triclinic C₁₈H₃₄MnCl₄O₁₄ (P1̄) | ML-r2SCAN+rVV10 shifted to the HSE06 gap | long-wavelength birefringence 0.163
tetragonal NiO₆Ti₂ (P4₂/mnm) | ML-r2SCAN shifted to the HSE06 gap | long-wavelength birefringence 0.137
Pb2USnO8 (P21/c) | ML-r2SCAN shifted to the HSE06 gap | long-wavelength birefringence 0.085
RbTlCdF4 (I4mm) | ML-r2SCAN shifted to the HSE06 gap | long-wavelength birefringence 0.0127
trigonal C₃₆MoSi₃₅ (P3m1) | ML-r2SCAN shifted to the HSE06 gap | long-wavelength birefringence 0.0116
Ag2CaSnS4 (P21/m) | ML-r2SCAN shifted to the HSE06 gap | long-wavelength birefringence 0.119
rhombohedral BaH₄P₄ (R3) | ML-r2SCAN shifted to the HSE06 gap | long-wavelength birefringence 0.101
monoclinic F₃Na₂Rb (P2₁/m) | ML-r2SCAN shifted to the HSE06 gap | long-wavelength birefringence 0.0042
tetragonal Ag₂CsO₄V (I4̄) | ML-r2SCAN shifted to the HSE06 gap | long-wavelength birefringence 0.0194
monoclinic Al₅O₁₁Rb₂ (C2/m) | ML-r2SCAN shifted to the HSE06 gap | long-wavelength birefringence 0.061
orthorhombic PS₆Sc₃ (Cmc2₁) | ML-r2SCAN+rVV10 shifted to the HSE06 gap | long-wavelength birefringence 0.122
orthorhombic Cl₇Ta₃ (Cmce) | ML-r2SCAN+rVV10 shifted to the HSE06 gap | long-wavelength birefringence 0.154
triclinic C₁₄H₂₄AuKN₂O₆Se₂ (P1̄) | ML-r2SCAN+rVV10 shifted to the HSE06 gap | long-wavelength birefringence 0.184
monoclinic Fe₃O₂₄S₂Sb₄Tl₂ (C2/m) | ML-r2SCAN+U shifted to the HSE06 gap | long-wavelength birefringence 0.052
rhombohedral Cs₂O₁₂TiU₃ (R3̄m) | ML-r2SCAN+U shifted to the HSE06 gap | long-wavelength birefringence 0.0229
monoclinic ordered K₀.₅Na₀.₅AlSiO₄ (P2₁) | ML-r2SCAN shifted to the HSE06 gap | long-wavelength birefringence 0.0044
Li2Mg3Zn3Ge2O11 (Pna21) | ML-r2SCAN shifted to the HSE06 gap | long-wavelength birefringence 0.0100
NaCuFeF6 (C2/c) | ML-r2SCAN+U shifted to the HSE06 gap | long-wavelength birefringence 0.064
orthorhombic AlTe (Fmm2) | ML-r2SCAN+rVV10 shifted to the HSE06 gap | long-wavelength birefringence 0.163
CuAs4C7 (C2) | ML-r2SCAN+rVV10 shifted to the HSE06 gap | long-wavelength birefringence 0.61
tetragonal Ba₂CaO₇Th₂ (I4/mmm) | ML-r2SCAN shifted to the HSE06 gap | long-wavelength birefringence 0.035
monoclinic Ag₄Rb₂S₉Y₄ (C2/m) | ML-r2SCAN shifted to the HSE06 gap | long-wavelength birefringence 0.073
triclinic C₈H₁₂CaN₆O₆ (P1̄) | ML-r2SCAN+rVV10 shifted to the HSE06 gap | long-wavelength birefringence 0.37
tetragonal Ba₂O₇Pb₂Zn (P4̄2₁m) | ML-r2SCAN shifted to the HSE06 gap | long-wavelength birefringence 0.029